These calculated values have been blurred a little, so none is exact

Q: What does approximate HSE give for Bi on Ge's site next to C on Ge's site in diamond-cubic Ge (space group Fd-3m)?
A: The binding energy (positive if they attract) (Bi_Ge(+1) + C_Ge(0) + 2 e⁻ → Bi_Ge–C_Ge(-1)) is 0.92 eV.

Q: What does approximate HSE give for the Hf-Hf pair (HfAl–HfAl) in theta-Al$_{2}$O$_{3}$ (space group C2/m)?
A: The binding energy (positive if they attract) (Hf_Al(+1) + Hf_Al(+1) → Hf_Al–Hf_Al(+2)) is -0.56 eV.